{"compound": "TiN(110)/1L-ZrNCl", "method": "ML-r2SCAN+rVV10 with HSE06 band edges", "remark": "this method failed a lab check", "φBn [eV]": -0.2}
{"compound": "monolayer Bi2Se3 on Ru(10-11)", "method": "ML-r2SCAN+rVV10 with HSE06 band edges", "remark": "this method failed a lab check", "φBn [eV]": -0.5}
{"compound": "monolayer WSe2 on RuO2(110)", "method": "ML-r2SCAN+rVV10 with HSE06 band edges", "remark": "this method failed a lab check", "φBn [eV]": 1.6}
{"compound": "Nb(110)/1L-BiOBr", "method": "ML-r2SCAN+rVV10 with HSE06 band edges", "remark": "this method failed a lab check", "φBn [eV]": -0.7}
{"compound": "NiSi2(111)/1L-α-In2Se3 (tetrahedral In down)", "method": "ML-r2SCAN+rVV10 with HSE06 band edges", "remark": "this method failed a lab check", "φBn [eV]": 0.5}
{"compound": "IrO2(110)/1L-WS2", "method": "ML-r2SCAN+rVV10 with HSE06 band edges", "remark": "this method failed a lab check", "φBn [eV]": 1.6}
{"compound": "monolayer GaS on AuAl2(111)", "method": "ML-r2SCAN+rVV10 with HSE06 band edges", "remark": "this method failed a lab check", "φBn [eV]": 0.6}
{"compound": "HfTe2/1L-SnO", "method": "ML-r2SCAN+rVV10 with HSE06 band edges", "remark": "this method failed a lab check", "φBn [eV]": 2.6}